{"formula": "cubic elemental nitrogen(110) surface", "sg": "Fd-3m", "case": "from the bulk band edges", "xc": "ML-HSE06", "ionization potential [eV]": 9.39}
{"formula": "BaP4Se2", "sg": "Pnma", "case": "(100) surface, from the bulk band edges", "xc": "ML-HSE06", "ionization potential [eV]": 5.20}
{"formula": "Sr4GeO6", "sg": "R-3c", "case": "(01-18) surface, from the bulk band edges", "xc": "ML-r2SCAN", "ionization potential [eV]": 3.41}
{"formula": "rhombohedral Gd3ScO6(14-50) surface", "sg": "R-3", "case": "from the bulk band edges", "xc": "ML-r2SCAN", "ionization potential [eV]": 5.05}
{"formula": "Ta3As2P4O21", "sg": "P21/c", "case": "(010) surface, from the bulk band edges", "xc": "ML-r2SCAN", "ionization potential [eV]": 6.43}
{"formula": "tetragonal hexalithium disilicate(100) surface", "sg": "P-42_1m", "case": "from the bulk band edges", "xc": "ML-r²SCAN+U", "ionization potential [eV]": 5.89}
{"formula": "orthorhombic CaSc2S4(001) surface", "sg": "Pnma", "case": "from the bulk band edges", "xc": "ML-r2SCAN", "ionization potential [eV]": 5.99}
{"formula": "Na3OF", "sg": "Pm-3m", "case": "(211) surface, from the bulk band edges", "xc": "ML-HSE06", "ionization potential [eV]": 4.09}
{"formula": "orthorhombic tin(II) oxide(010) surface", "sg": "Cmcm", "case": "from the bulk band edges", "xc": "ML-HSE06", "ionization potential [eV]": 4.94}
{"formula": "orthorhombic MgGaAlS4(031) surface", "sg": "Imma", "case": "from the bulk band edges", "xc": "ML-r²SCAN+rVV10", "ionization potential [eV]": 6.56}
{"formula": "rhombohedral BiAlF6(11-20) surface", "sg": "R-3", "case": "from the bulk band edges", "xc": "ML-r2SCAN", "ionization potential [eV]": 9.15}
{"formula": "triclinic CuCd2(AsO4)2(-111) surface", "sg": "P-1", "case": "from the bulk band edges", "xc": "ML-HSE06", "ionization potential [eV]": 8.35}
{"formula": "orthorhombic dimagnesium silicate(010) surface", "sg": "Pnma", "case": "from the bulk band edges", "xc": "ML-r2SCAN", "ionization potential [eV]": 7.01}
{"formula": "BiAsTe3", "sg": "C2/m", "case": "(201) surface, from the bulk band edges", "xc": "ML-HSE06", "ionization potential [eV]": 5.18}
{"formula": "triclinic GeSb2O7(120) surface", "sg": "P-1", "case": "from the bulk band edges", "xc": "ML-r2SCAN", "ionization potential [eV]": 8.54}
{"formula": "monoclinic Zn2Ge2AsN3(001) surface", "sg": "C2", "case": "from the bulk band edges", "xc": "ML-r2SCAN", "ionization potential [eV]": 5.26}
{"formula": "CsTc6Cl13", "sg": "P-1", "case": "(100) surface, from the bulk band edges", "xc": "ML-r²SCAN+U+rVV10", "ionization potential [eV]": 6.06}
{"formula": "InMoO4", "sg": "Cmmm", "case": "(311) surface, from the bulk band edges", "xc": "ML-r²SCAN+U", "ionization potential [eV]": 6.42}
{"formula": "orthorhombic aluminium oxide hydroxide(101) surface", "sg": "Pnma", "case": "from the bulk band edges", "xc": "ML-r²SCAN+U", "ionization potential [eV]": 7.32}
{"formula": "orthorhombic YRhO3(100) surface", "sg": "Pnma", "case": "from the bulk band edges", "xc": "ML-HSE06", "ionization potential [eV]": 5.64}
{"formula": "orthorhombic CuMgF4(100) surface", "sg": "Cmc2_1", "case": "from the bulk band edges", "xc": "ML-r2SCAN", "ionization potential [eV]": 7.78}
{"formula": "monoclinic Ag3Cu8AuO6(100) surface", "sg": "C2/m", "case": "from the bulk band edges", "xc": "ML-HSE06", "ionization potential [eV]": 5.79}
{"formula": "monoclinic FeCr2N3(10-1) surface", "sg": "C2/m", "case": "from the bulk band edges", "xc": "ML-r2SCAN", "ionization potential [eV]": 4.20}
{"formula": "CsCuSiS3", "sg": "P21/c", "case": "(100) surface, from the bulk band edges", "xc": "ML-HSE06", "ionization potential [eV]": 4.64}
{"formula": "monoclinic Mg5HgS6(10-1) surface", "sg": "C2/c", "case": "from the bulk band edges", "xc": "ML-HSE06", "ionization potential [eV]": 5.73}
{"formula": "orthorhombic Ti2VO6(110) surface", "sg": "Pmn2_1", "case": "from the bulk band edges", "xc": "ML-HSE06", "ionization potential [eV]": 7.40}
{"formula": "tetragonal Mg4BeSe5(001) surface", "sg": "I-4", "case": "from the bulk band edges", "xc": "ML-HSE06", "ionization potential [eV]": 6.99}
{"formula": "triclinic C12H12ClNO3(122) surface", "sg": "P-1", "case": "from the bulk band edges", "xc": "ML-r²SCAN+rVV10", "ionization potential [eV]": 5.67}
{"formula": "orthorhombic ScInS3(100) surface", "sg": "Pnma", "case": "from the bulk band edges", "xc": "ML-HSE06", "ionization potential [eV]": 6.93}
{"formula": "orthorhombic CaPdP2Se7(001) surface", "sg": "Imma", "case": "from the bulk band edges", "xc": "ML-r2SCAN", "ionization potential [eV]": 5.49}
{"formula": "tetragonal In4GeSb2Te(101) surface", "sg": "I-42m", "case": "from the bulk band edges", "xc": "ML-r²SCAN+rVV10", "ionization potential [eV]": 4.83}
{"formula": "monoclinic TaW2N5(100) surface", "sg": "P2_1/c", "case": "from the bulk band edges", "xc": "ML-r2SCAN", "ionization potential [eV]": 5.26}